# ML estimates for materials that may not exist (not calculations)

When Na3SbSe4 (sodium selenoantimonate) (I-43m, cubic) is calculated with ML-r2SCAN+rVV10, the hole effective mass is 1.17 m₀.